CaSnSb (space group Cmcm, No. 63)
functional: ML-r2SCAN+rVV10
heat of formation: -0.65 eV/atom

cubic Ir(100) on cubic MgSe2(100)
functional: ML-r2SCAN+rVV10 with HSE06 band edges
remark: this method failed a lab check
ΦBn: 1.95 eV

SrVO3/AlGaN2(0001) stack
functional: ML-r2SCAN with HSE06 band edges
remark: this method failed a lab check
ΦBn: 1.02 eV

Cr in the Au matrix (T = 600 K)
functional: ML-DFT-r2SCAN
free energy of grain boundary segregation: -0.10 eV

Ge2W2In(201) surface (space group P4/mbm, No. 127)
functional: ML-DFT-r2SCAN
E_vac − EF: 4.46 eV

Y4Mg8Ti3In3Ga4 (space group Pmn2_1, No. 31)
functional: ML-DFT-r2SCAN
predicted Eg: 0.00 eV

largely disordered PtLa on amorphous HfSiO4
functional: ML-DFT-r2SCAN
remark: a learned potential made the glass; this method failed a lab check
EWF: 3.68 eV

NaAsSe2 (space group Cc, No. 9)
functional: ML-r2SCAN+rVV10
conduction-band effective mass: 0.47 m_0

Al0.25Ga0.75As/Al0.1875Ga0.8125As0.125P0.875 heterojunction grown on GaAs0.4375P0.5625(001)
functional: ML-HSE06 + SOC
remark: this method failed a lab check
Ec(Al0.1875Ga0.8125As0.125P0.875) - Ec(Al0.25Ga0.75As): -0.13 eV

Cs2RbK6P3 (space group Pmmn, No. 59)
functional: ML-DFT-r2SCAN
predicted Eg: 0.85 eV

Sr2O(CN2) (space group R-3m, No. 166), Pr-for-Sr substitution, in the growth limit that most favours this defect
functional: ML-r2SCAN with HSE06 band edges
remark: further charges may be stable
energy of defect formation with the Fermi level at the gap centre: -0.38 eV

amorphous S94Zr6 oxide
functional: ML-DFT-r2SCAN
remark: a learned potential made the glass
ε(0): 6.68

non-crystalline SbSeS (atomic ratio Sb:Se:S = 22:59:19)
functional: ML-r2SCAN+D3
remark: a learned potential made the glass
per-atom formation energy: -0.04 eV/atom

KAsF6 (space group R-3m, No. 166), S-for-F substitution
functional: ML-r2SCAN with HSE06 band edges
remark: further charges may be stable
ε(−/0) − Ev: 5.85 eV

In0.3125Ga0.6875P/Ge heterojunction grown on GaAs(001)
functional: ML-HSE06 + SOC
remark: this method failed a lab check
Ev(In0.3125Ga0.6875P) - Ev(Ge): -0.93 eV

Ta6NbAl (space group Cmmm, No. 65), Al_Nb + Nb_Al antisite pair, charge: 0
functional: ML-DFT-r2SCAN
antisite pair formation energy (nearby sites): -0.21 eV

PtAl2/diamond(111) stack
functional: ML-r2SCAN with HSE06 band edges
remark: this method failed a lab check
ΦBn: 4.48 eV

Ti2NbS4 (space group C2/m)
functional: ML-DFT-r2SCAN
rigidity modulus: 63 GPa

single-layer WSi2N4 contacted by Sn(101)
functional: ML-r2SCAN+rVV10 with HSE06 band edges
remark: this method failed a lab check
ΦBn: 1.09 eV

RbKGeSe2S (space group C2/m, No. 12), Se vacancy, in the growth limit that most favours this defect
functional: ML-r2SCAN+rVV10 with HSE06 band edges
remark: further charges may be stable
energy of defect formation with the Fermi level at the gap centre: 0.85 eV

Ca3Al3NbSi2O14 (space group P321), N on O's site
functional: ML-DFT-HSE06
remark: further charges may be stable
ε(−/0) − Ev: 2.26 eV

SrTa4O11 (space group P6_322, No. 182), Sr_Ta + Ta_Sr antisite pair, charge: 0
functional: ML-DFT-r2SCAN
antisite pair formation energy (nearby sites): 4.71 eV

K4Al2CdS3F6 (space group P-1, No. 2)
functional: ML-HSE06, on the structure from r2SCAN
high-frequency dielectric constant (HSE06): 2.73

Mg2Cr3IrS8 (space group P4_332, No. 212)
functional: ML-DFT-r2SCAN
predicted Eg: 1.44 eV